Properties predicted by machine learning for real and hypothetical materials (not simulated directly)

[ML-r2SCAN] Sr2MgHg4Ge3 (strontium magnesium mercury germanide) (space group #115): smallest principal Drude plasma energy ħω_p = 2.00 eV
[ML-r2SCAN+rVV10] Ba2SrSnTe4 (barium strontium tin telluride) (space group #10): predicted band gap volume deformation potential = 2.57 eV
[ML-r2SCAN+rVV10] C8H10Br2N6O2Zn (space group #2): m_h* (DOS) = 9.1 m_0
[ML-r2SCAN] Sc3Mn2N4 (space group C2/m): v_m = 5.57 km s⁻¹
[ML-r2SCAN] Zr2Pt4Zn3Ga (space group P-4m2): formation energy with SOC = -0.77 eV atom⁻¹
[ML-r2SCAN+rVV10] ordered BaTe0.2S0.8 (space group #47): vibrational free energy at 298 K = -49 meV atom⁻¹
[ML-r2SCAN] Sr3ZrN (space group Immm): imaginary part of the interband dielectric function at 2 eV = 7.7
[ML-r2SCAN+rVV10 shifted to the HSE06 gap] K2PrBr5 (potassium praseodymium bromide) (space group #62): real part of the refractive index for E ∥ c at 589 nm = 1.87
[ML-r2SCAN+U] Ba2Co2O5 (barium cobalt oxide) (space group #74), at T = 300 K: κ_L at 100 nm grain size = 1.86 W/m·K
[ML-r2SCAN] CaTa4Te8 (calcium tantalum telluride) (space group #194): cohesive energy per atom with spin-orbit coupling (SOC) = 4.32 eV atom⁻¹
[ML-r2SCAN] Ti3Al3Ga4Pt intermetallic (space group #12): DOS(E_F) = 0.398 per eV per atom
[ML-r2SCAN+U] Be5Cr3O12F (space group #4): highest phonon frequency ω_max = 1083 1/cm
[ML-r2SCAN] LaInGe (lanthanum indium germanide) (space group #63): imaginary part of the interband dielectric function at 2 eV = 22.5
[ML-r2SCAN] ZrAuPtAl intermetallic (space group #99): bulk modulus = 164 GPa
[ML-r2SCAN] PrZn3 intermetallic (space group #62): ε_2 at 633 nm = 22.9
[ML-r2SCAN+rVV10] Al3V3Br (aluminum vanadium bromide) (space group #161): cohesive energy E_c = 4.25 eV atom⁻¹